Estimated by a model fitted to DFT

Compound; System; Theory; Remark; Transition level above valence band (+3/+2) [eV]
α-Al2O3; substitutional C on the O site and the Fe_Al substitutional defect on neighbouring sites; ML-predicted HSE06; shallow levels aren't counted; 2.16